Estimates for ideal, clean interfaces

Task: estimate the ML-predicted r2SCAN+rVV10 result for I4/mmm NbGa3(112) on R-3c NaNO3(10-14) (remark: this method failed a lab check: work of separation).
Answer: separation work 0.53 J/m²

Q: What does ML-predicted r2SCAN+rVV10 give for the rhombohedral RbErS2(0001)/rhombohedral RbTmO2(0001) interface?
A: The separation work is 0.53 J/m².

Q: What does ML-predicted r2SCAN+rVV10 give for Pna21 BeSiN2(010) on Pm-3m Ca3BiN(100)?
A: The separation work is 2.09 J/m².

Q: What does ML-predicted r2SCAN+rVV10 give for the CaCu5-type YCo5(0001)/fcc Al(100) interface?
A: The separation work is 4.25 J/m².

Q: What does ML-predicted r2SCAN+rVV10 give for the cubic TiN(100)/hexagonal FeSn(10-10) interface?
A: The separation work is 1.21 J/m².

Task: estimate the ML-predicted r2SCAN+rVV10 result for the cubic Na2S(111)/tetragonal LaCuOS(102) interface.
Answer: separation work 0.45 J/m²

Task: estimate the ML-predicted r2SCAN+rVV10 result for the fcc Cu(111)/rhombohedral CaGa2As2(10-14) interface (remark: this method failed a lab check: work of separation).
Answer: separation work 1.55 J/m²

Q: What does ML-predicted r2SCAN+rVV10 give for the fluorite-type PtIn2(111)/hexagonal Cd(10-11) interface?
A: The separation work is 1.42 J/m².